Neural-network predictions:

CuH3 (Cmcm), (010) surface; ML-r2SCAN+rVV10; E_vac − EF: 4.53 eV